## CsCa2I5 (Immm)
ML-DFT-HSE06 results
estimated E_g^SOC: 3.94 eV

## Cs2PuH6 (Fm-3m, no. 225)
ML-r2SCAN+rVV10 results
estimated E_g^SOC: 0.79 eV

## W7Te22 (P1)
ML-DFT-HSE06 results
estimated E_g^SOC: 0.69 eV

## Sc7InB3Ru2C (P42/mmc)
ML-DFT-r2SCAN results
estimated E_g^SOC: 0.00 eV

## Mg3ZnTe4 (P-43m, no. 215)
ML-DFT-HSE06 results
estimated E_g^SOC: 2.52 eV

## Ba2YIn3Si4 (P-4m2, no. 115)
ML-r2SCAN+rVV10 results
estimated E_g^SOC: 0.00 eV

## Bi(TeO3)F (P2_1/m, no. 11)
ML-DFT-HSE06 results
estimated E_g^SOC: 4.05 eV

## Ge2TeS (P2_1/m, no. 11)
ML-r2SCAN+rVV10 results
estimated E_g^SOC: 0.56 eV